{"compound": "PtSi3NH4I", "space_group": "P-1", "method": "ML-r²SCAN+rVV10", "mean electron mass [m_e]": 0.64}
{"compound": "ZrNiIn", "space_group": "P-62m", "method": "ML-r²SCAN+rVV10", "shear modulus [GPa]": 70}
{"compound": "Zn3Mg11S13", "space_group": "#1", "system": "temperature: 300", "method": "ML-r²SCAN", "mean lattice thermal conductivity with one isotope of each element at 300 K by the Boltzmann equation in r2SCAN [W/(m K)]": 6.7}
{"compound": "ZnS", "space_group": "#160", "system": "Ni replacing Zn (Ni_{Zn})", "method": "ML-HSE06", "remark": "further charges may be stable", "transition level above valence band (+1/0) [eV]": 0.18}